Surrogate-model predictions for materials that may not exist (not first-principles results):

Rb2ZnGeTe4 [I-4] by ML-r2SCAN+rVV10 → shear elastic modulus 8 GPa
Fm-3m BaF2(111) on Amm2 BaTiO3(100), fit 2 by ML-r2SCAN+rVV10 (remark: this method failed a lab check) → work per unit area to separate the interface into two free surfaces 1.0 J m⁻²
Si0.40625Ge0.5Sn0.09375/Si on Si(001) by ML-HSE06+SOC (remark: this method failed a lab check) → VBO (Si0.40625Ge0.5Sn0.09375 relative to Si) 0.9 eV
Sr2Y8Mn2Co2Si11 [C2/c], (111) slab by ML-PBEsol → specific surface energy 1.4 J m⁻²